Machine-learning estimates, not calculations

Task: estimate the estimated r²SCAN+rVV10 result for a tetragonal Ta₂Ni (110)/cubic CuI (100) stack (remark: this method failed a lab check: work of separation).
Answer: work of separation 2.1 J/m²

Q: What does estimated r²SCAN+rVV10 give for a cubic LaSn₃ (110)/trigonal La₂O₃ (0001) stack (remark: this method failed a lab check: work of separation)?
A: The work of separation is 1 J/m².